# A fitted model's guesses for possibly hypothetical materials (not simulated directly)

With ML-r2SCAN+rVV10 with HSE06 band edges, we obtain for P63/mmc Re(0001) on P-3m1 BaMg2P2(10-11) (remark: this method failed a lab check) a barrier height ΦBn of 0.0 eV.